# Learned estimates of DFT results for materials that may not exist (not calculations)

We ran ML-HSE06 + SOC on the interface of Si0.65625Ge0.21875Sn0.125 with Ge0.5Si0.5, coherently strained to (001)-oriented Ge (remark: this method failed a lab check) and found that its VBO (Si0.65625Ge0.21875Sn0.125 − Si0.5Ge0.5) is -0.04 eV.

When the interface of In0.3125Ga0.6875As0.4375P0.5625 with Al0.4375Ga0.5625As0.4375P0.5625, coherently strained to (110)-oriented GaAs is calculated with ML-HSE06 + SOC (remark: this method failed a lab check), the VBO (In0.3125Ga0.6875As0.4375P0.5625 − Al0.4375Ga0.5625As0.4375P0.5625) is 0.22 eV.

When the interface of Mg0.8125Zn0.1875S with Al0.5625Ga0.4375As0.6875P0.3125, coherently strained to (001)-oriented ZnSe is calculated with ML-HSE06 + SOC (remark: this method failed a lab check), the VBO (Zn0.1875Mg0.8125S − Al0.5625Ga0.4375As0.6875P0.3125) is -2.03 eV.

When the interface of Al0.4375In0.5625As with Ga0.625In0.375P, coherently strained to (001)-oriented GaP is calculated with ML-HSE06 + SOC (remark: this method failed a lab check), the VBO (In0.5625Al0.4375As − In0.375Ga0.625P) is 0.49 eV.

When In0.75Ga0.25As0.8125Sb0.1875/In0.875Ga0.125As0.875Sb0.125 on InP(001) is calculated with ML-HSE06 + SOC (remark: this method failed a lab check), the VBO (In0.75Ga0.25As0.8125Sb0.1875 − In0.875Ga0.125As0.875Sb0.125) is 0.04 eV.

When the interface of Al0.875Ga0.125As0.375Sb0.625 with Al0.125In0.875P, coherently strained to (001)-oriented GaP0.1875Sb0.8125 is calculated with ML-HSE06 + SOC (remark: this method failed a lab check), the VBO (Al0.875Ga0.125As0.375Sb0.625 − In0.875Al0.125P) is 0.48 eV.

When the interface of ZnTe0.375Se0.625 with MgS, coherently strained to (001)-oriented In0.75Al0.25As is calculated with ML-HSE06 + SOC (remark: this method failed a lab check), the VBO (ZnSe0.625Te0.375 − MgS) is 1.90 eV.

We ran ML-HSE06 + SOC on the interface of ZnTe0.3125S0.6875 with Sn0.125Ge0.875, coherently strained to (001)-oriented ZnSe (remark: this method failed a lab check) and found that its VBO (ZnS0.6875Te0.3125 − Ge0.875Sn0.125) is -1.39 eV.

We ran ML-HSE06 + SOC on the interface of Al0.25In0.75As with Al0.6875In0.3125As, coherently strained to (001)-oriented GaAs (remark: this method failed a lab check) and found that its VBO (In0.75Al0.25As − In0.3125Al0.6875As) is 0.36 eV.

When the interface of AlP0.5625As0.4375 with In0.625Al0.375As0.5Sb0.5, coherently strained to (001)-oriented In0.5Ga0.5As is calculated with ML-HSE06 + SOC (remark: this method failed a lab check), the VBO (AlAs0.4375P0.5625 − In0.625Al0.375As0.5Sb0.5) is -0.99 eV.

When the interface of Ge0.34375Si0.65625 with Ge, coherently strained to (001)-oriented Ge is calculated with ML-HSE06 + SOC (remark: this method failed a lab check), the VBO (Si0.65625Ge0.34375 − Ge) is -0.36 eV.

We ran ML-HSE06 + SOC on the interface of Sn0.09375Si0.90625 with MgS, coherently strained to (001)-oriented Si0.65625Ge0.34375 (remark: this method failed a lab check) and found that its VBO (Si0.90625Sn0.09375 − MgS) is 2.36 eV.

When the interface of MgSe0.1875S0.8125 with Ga0.625In0.375As, coherently strained to (001)-oriented Ge is calculated with ML-HSE06 + SOC (remark: this method failed a lab check), the VBO (MgS0.8125Se0.1875 − In0.375Ga0.625As) is -2.31 eV.

We ran ML-HSE06 + SOC on the interface of CdTe with Hg0.0625Cd0.4375Mg0.5Te, coherently strained to (001)-oriented Zn0.0625Mg0.9375Te (remark: this method failed a lab check) and found that its VBO (CdTe − Hg0.0625Cd0.4375Mg0.5Te) is 0.32 eV.

When the interface of CdTe with Mg0.875Cd0.125Te, coherently strained to (001)-oriented CdS is calculated with ML-HSE06 + SOC (remark: this method failed a lab check), the VBO (CdTe − Cd0.125Mg0.875Te) is 0.67 eV.

We ran ML-HSE06 + SOC on the interface of Ge0.84375Si0.15625 with Sn, coherently strained to (001)-oriented Ge (remark: this method failed a lab check) and found that its VBO (Si0.15625Ge0.84375 − Sn) is -0.18 eV.